1. Ca2PdPt3 (Fmmm, No. 69): ML-DFT-r2SCAN minimum unscreened plasma frequency 3.10 eV
2. Al6B28Ta7 (P6/m, No. 175), V_Al^0 center: ML-DFT-r2SCAN total magnetic moment difference (cell with one vacancy minus perfect cell) 0.000 μB
3. Sr2Ru3SnZn4 (P-4m2): ML-DFT-r2SCAN absorptive part of the interband relative permittivity at 1.25 eV 29.0
4. Sr3Mg2SiNi (C2/m): ML-DFT-r2SCAN ħω of the lowest plasmon 9.9 eV
5. Ca4Zn (I4/m, No. 87): ML-DFT-r2SCAN absorptive part of the interband relative permittivity at 0.75 eV 35.3
6. AlAsC2Nb4 (P-6m2, No. 187): ML-DFT-r2SCAN lowest principal unscreened plasma frequency 2.47 eV
7. Al6O13Sr4 (Pbam, No. 55), at T = 300 K: ML-DFT-r2SCAN percentage contribution of tunneling to thermal conductivity 26.6
8. Al5IrS3 (P-62m, No. 189): ML-DFT-r2SCAN shear-wave speed c_s 3.08 km s⁻¹
9. Au3S2 (Fdd2, No. 43): ML-DFT-r2SCAN absorptive part of the interband relative permittivity at 2 eV 6.51
10. F6InRe (P-1, No. 2): ML-DFT-r2SCAN single-crystal elastic constant C66 13.5 GPa
11. Ac4BaS10Sr3 (R-3m, No. 166): ML-r2SCAN+rVV10 conduction-band effective mass along c 0.78 mₑ
12. CrMg4Pd6Sn4 (P-3m1, No. 164): ML-DFT-r2SCAN bulk modulus divided by modulus of rigidity 2.99
13. BiCe2CrNa4Se8 (P-1, No. 2): ML-r2SCAN+rVV10 net magnetization 0.195 μ_B/atom
14. YIr on AlP(001): ML-r2SCAN with HSE06 band edges (remark: this method failed a lab check) p-type Schottky barrier 1.90 eV
15. CuGaOSc4 (Cmcm, No. 63): ML-DFT-r2SCAN reflection dip wavelength λ_dip 487 nm
16. CdCs2CuF6 (I4/mmm, No. 139): ML-r2SCAN+rVV10 shifted to the HSE06 gap energy at which direct absorption first reaches 1 per micrometre 4.45 eV